Machine-learning estimates, not calculations

Formula, Theory, Remark, Work of separation [J/m²]
ScSi(111) (Cmcm)/InS(010) (Pnnm) interface, surrogate r2SCAN+rVV10, this method failed a lab check: work of separation, 1.64
Pt2Si3(10-10) (P63/mmc)/TiB(101) (Pnma) interface, surrogate r2SCAN+rVV10, -, 4.17
Fm-3m Rh(111) on Fm-3m Xe(111), surrogate r2SCAN+rVV10, this method failed a lab check: work of separation, 0.26
Ca(100) (Fm-3m)/NiSb2(101) (Pnnm) interface, surrogate r2SCAN+rVV10, -, 1.79